TeMo2SeO12 (space group P212121) by ML-DFT-r2SCAN -> E_f -1.38 eV per atom
Ti4SiO3N2 (space group Cmc21) by ML-DFT-r2SCAN -> E_f -2.29 eV per atom